ML-HSE06 + spin-orbit coupling predicts that the GaAs0.5625Sb0.4375/In0.125Al0.5625Ga0.3125As0.375Sb0.625 interface, coherently strained to (001)-oriented InP (remark: this method failed a lab check) has a hole barrier from the first layer into the second of 0.04 eV.
ML-r2SCAN+rVV10 with HSE06 band edges gives CoAl(110)/Bi2O3(010) an electron barrier of 1.15 eV.
ML-r2SCAN meta-GGA gives the interchange of one Te atom and one Pt atom in Ge2 Pt3 Te1 (#62) (charge: 0) an energy to exchange two nearby atoms of 2.61 eV.
ML-r2SCAN meta-GGA predicts that hafnium tellurium oxynitride glass (Hf0.8Te0.2O0.181N1.213) (remark: a learned potential made the glass) has a static dielectric constant of 25.4.
ML-r2SCAN meta-GGA gives Au6 In1 Pt1 Ti5 Zn3 (#187) a resistivity at 300 K of 89 μΩ cm.
ML-r2SCAN meta-GGA predicts that the Sc3In/Si(001) interface, with interfacial Be has an interface energy of -0.56 J/m².
ML-HSE06 hybrid DFT predicts that Al1 Cu3 O6 (#166) has a predicted band gap of 1.89 eV.
ML-r2SCAN meta-GGA predicts that the neutral selenium vacancy in Pt2 Rh1 Se4 (#74) (under selenium-rich conditions) has a defect formation energy of 2.14 eV.
ML-r2SCAN meta-GGA predicts that HfV2Ir (Immm) has a plasma frequency of 4.26 eV.
ML-r2SCAN+rVV10 gives single-layer MoSe2/VS2 a unrelaxed work of separation of 0.35 J/m².
ML-r2SCAN with HSE06 band edges predicts that a substitutional oxygen impurity at the fluorine site in Ag1 F11 Ta2 (#72) (growth conditions giving the lowest defect formation energy) (remark: further charges may be stable) has a formation energy with Fermi level in mid gap of 1.26 eV.
ML-r2SCAN meta-GGA predicts that Ir4 La2 Pd5 (#69) has a plasma frequency of 3.35 eV.